Approximate values from a learned model for possibly hypothetical materials:

Calculations on ZrNi15Sn4 (space group P4/mmm) with ML-r2SCAN yield an imaginary part of the interband dielectric function at 5 eV of 9.
With ML-r2SCAN, we obtain for La2Co3Zn6 (space group P-62m) an imaginary part of the interband dielectric function at 5 eV of 5.6.
With ML-r2SCAN, we obtain for HfPd6RuAu4 (space group P3m1) an imaginary part of the interband dielectric function at 5 eV of 6.4.
With ML-r2SCAN, we obtain for Sr2YZrSc2 (space group C2) an imaginary part of the interband dielectric function at 5 eV of 3.1.
Calculations on Ba2Ni2Si (space group R-3m) with ML-r2SCAN+rVV10 yield an imaginary part of the interband dielectric function at 5 eV of 3.8.
With ML-r2SCAN, we obtain for Be8Al2PdPt (space group Pmmm) an imaginary part of the interband dielectric function at 5 eV of 9.
With ML-r2SCAN, we obtain for CaYPd2 (space group Amm2) an imaginary part of the interband dielectric function at 5 eV of 5.3.
Calculations on Sr2Au3Pd6 (space group P-62m) with ML-r2SCAN yield an imaginary part of the interband dielectric function at 5 eV of 4.6.
Calculations on Sc8Pt2Ga (space group C2/m) with ML-r2SCAN yield an imaginary part of the interband dielectric function at 5 eV of 7.7.
Calculations on Nb5Mo4 (space group I4/mmm) with ML-r2SCAN yield an imaginary part of the interband dielectric function at 5 eV of 20.
Calculations on ZrSc2Co3 (space group P4/mmm) with ML-r2SCAN yield an imaginary part of the interband dielectric function at 5 eV of 11.
With ML-r2SCAN, we obtain for YHoHf4B4 (space group Fddd) an imaginary part of the interband dielectric function at 5 eV of 7.9.
With ML-r2SCAN, we obtain for Te2MnGe3 (space group Cm) an imaginary part of the interband dielectric function at 5 eV of 7.6.
Calculations on Ag2HfBiS4 (space group Pmn2_1) with ML-r2SCAN+rVV10 yield an imaginary part of the interband dielectric function at 5 eV of 7.6.
With ML-r2SCAN+rVV10, we obtain for La2NiGe (space group R3m) an imaginary part of the interband dielectric function at 5 eV of 7.4.
With ML-r2SCAN+rVV10, we obtain for SrInSb5Au (space group P4/nmm) an imaginary part of the interband dielectric function at 5 eV of 5.6.
With ML-r2SCAN, we obtain for LaTh16Al12 (space group I-43m) an imaginary part of the interband dielectric function at 5 eV of 6.2.
With ML-r2SCAN, we obtain for MgCo2B2 (space group C2/c) an imaginary part of the interband dielectric function at 5 eV of 9.
With ML-r2SCAN, we obtain for Pd2FZn9 (space group C2/m) an imaginary part of the interband dielectric function at 5 eV of 5.3.
With ML-r2SCAN, we obtain for Ca2Mg5Zr8P3C2N7 (space group Cmm2) an imaginary part of the interband dielectric function at 5 eV of 7.4.
With ML-r2SCAN, we obtain for BaLa2Al6 (space group P6/mmm) an imaginary part of the interband dielectric function at 5 eV of 7.6.
Calculations on La2Ir4SbGa3 (space group P-4m2) with ML-r2SCAN yield an imaginary part of the interband dielectric function at 5 eV of 7.8.
With ML-r2SCAN, we obtain for Ba2Dy2Ga8Si2Rh3 (space group P4/mmm) an imaginary part of the interband dielectric function at 5 eV of 7.3.
With ML-r2SCAN, we obtain for Zn6Ga8Cu4RePd (space group P-4m2) an imaginary part of the interband dielectric function at 5 eV of 6.5.
Calculations on Ir5Mo4Au (space group Fmm2) with ML-r2SCAN yield an imaginary part of the interband dielectric function at 5 eV of 12.
Calculations on SrSc3Ga4 (space group P4/mmm) with ML-r2SCAN yield an imaginary part of the interband dielectric function at 5 eV of 6.9.
Calculations on AuCaRh2 (space group Amm2) with ML-r2SCAN yield an imaginary part of the interband dielectric function at 5 eV of 5.4.
With ML-r2SCAN, we obtain for Ti2FeSi2 (space group P4/mbm) an imaginary part of the interband dielectric function at 5 eV of 10.
Calculations on ScNb6In3Ru3 (space group Cm) with ML-r2SCAN yield an imaginary part of the interband dielectric function at 5 eV of 12.
Calculations on BaPd2InSn (space group I-4m2) with ML-r2SCAN yield an imaginary part of the interband dielectric function at 5 eV of 5.2.
Calculations on Y4ZnGa (space group C2/c) with ML-r2SCAN yield an imaginary part of the interband dielectric function at 5 eV of 5.8.
With ML-r2SCAN, we obtain for YNiSn3 (space group I4mm) an imaginary part of the interband dielectric function at 5 eV of 7.6.